Estimates for ideal, clean interfaces

[ML-r2SCAN+rVV10] rock-salt LiF(100) on top of cubic IrP3(100): work of separation = 0.27 J/m²
[ML-r2SCAN+rVV10] P-4m2 AlInP2(001) [zincblende (100)] on Fm-3m Li2Te(111): work of separation = 0.79 J/m²
[ML-r2SCAN+rVV10] fcc Pt(110) on top of tetragonal NbP(101): work of separation = 4.3 J/m²
[ML-r2SCAN+rVV10] CrB-type TaB(010) on top of CsCl-type PrHg(111): work of separation = 3.25 J/m²
[ML-r2SCAN+rVV10] oP10-CrB4(101) on top of tetragonal AlGaAs2(001) [zincblende (100)] (remark: this method failed a lab check: work of separation): work of separation = 1.67 J/m²
[ML-r2SCAN+rVV10] Fm-3m TaN(100) on Pnma Ni3B(010): work of separation = 3.91 J/m²
[ML-r2SCAN+rVV10] orthorhombic Sr3As4(110) on top of tetragonal ThOTe(001): work of separation = 0.46 J/m²
[ML-r2SCAN+rVV10] cubic ZrB12(111) on top of C15 YNi2(111): work of separation = 5.24 J/m²